Calculated results with some random noise added

At the approximate HSE06 level, gold at a silicon site paired with a germanium atom occupying a silicon site in diamond cubic Si shows a 0/-1 level, VBM-referenced of 0.65 eV. According to approximate HSE06, Ta on Hf's site next to Y on Hf's site in polar orthorhombic HfO2 has a 0/-1 ionization level above the VBM of 4.74 eV. According to approximate HSE06, the Si_Al-Zr_Al complex in alpha-Al2O3 in R-3c has a +2/0 level, VBM-referenced of 6.1 eV. According to approximate HSE06, a nearest-neighbor pair of O at a C site and Mg substituting for Si in 4H-SiC in P63mc (remark: at or just beyond a band edge in HSE06) has a +2/+1 ionization level above the VBM of -0.95 eV. According to approximate HSE06, a nearest-neighbor pair of a H_i interstitial and a vacant B site in zinc-blende BAs has a position of the 0/-1 level above the VBM of 0.55 eV. According to approximate HSE06, a nearest-neighbor pair of substitutional nitrogen on the oxygen sublattice and hafnium at a zirconium site in monoclinic ZrO2 in P21/c has a transition level above valence band (+4/+2) of 1.7 eV. According to approximate HSE06, the first-neighbour pair formed by a single C atom replacing O and Al at a site normally held by Hf in HfZrO4 in Pc (an ordered alloy) has a transition level above valence band (+3/0) of 3.62 eV. According to approximate HSE06, a single Ta atom replacing Mo with a vacancy left by a missing Mo atom as its nearest neighbour in bulk 2H-MoS2 has a transition level for 0/-1 relative to the VBM of -0.05 eV. According to approximate HSE06, C on O's site next to interstitial Ga in monoclinic Ga2O3 (remark: at or just beyond a band edge in HSE06) has a transition level above valence band (+1/-1) of 4.79 eV. At the approximate HSE06 level, Li replacing a Ga atom paired with a P_N substitution in wurtzite GaN in P63mc (remark: Li_Ga–P_N can rearrange into a lower defect) shows a ε(-1/-2) referenced to the valence band edge of 1.88 eV. At the approximate HSE06 level, substitutional Zn on the Cu sublattice next to a H_i interstitial in cuprite Cu2O shows a ε(0/-1) above the valence band maximum of 2.26 eV. At the approximate HSE06 level, the P_C-C_i complex in C in Fd-3m (remark: P_C–C_i(+1) is lower with its parts further apart) shows a transition level above valence band (+2/+1) of -0.49 eV. According to approximate HSE06, the B_Si-N_O complex in HfSiO4 in I41/amd (remark: B_Si–N_O(+1) has rearranged away from the named sites) has a position of the +1/-1 level above the VBM of 2.48 eV. According to approximate HSE06, Ge on Al's site next to a vacancy of N in 2H-AlN has a ε(+1/0) above the valence band maximum of 3.24 eV. According to approximate HSE06, the Mg_Si-V_O complex in α-quartz SiO2 has a location of ε(-1/-2) above the valence band edge of 5.09 eV. According to approximate HSE06, Si replacing a Ge atom next to a missing Ge atom in rutile GeO2 (remark: the host may rearrange around Si_Ge–v_Ge(0); Si_Ge–v_Ge can rearrange into a lower defect) has an energy of the 0/-2 transition above the valence band top of 1.7 eV.